ML estimates

## monoclinic ordered Ba0.25Sr1.75MgAl2P4 (P21/c), 300 K
ML-r²SCAN results
lattice contribution to the thermal diffusivity: 1.4 mm²/s

## tetragonal MnNbC (P4/nmm)
ML-r²SCAN results
total DOS at the Fermi energy: 0.38 per eV per atom

## tetragonal VSiRhZn (P4mm)
ML-r²SCAN results
interband contribution to ε_2 at 1 eV: 33

## tetragonal Na3Li3I5Cl (P4/mmm)
ML-r2SCAN+rVV10 shifted to the HSE06 gap results
predicted offset of the absorption onset above the band gap: 0.18 eV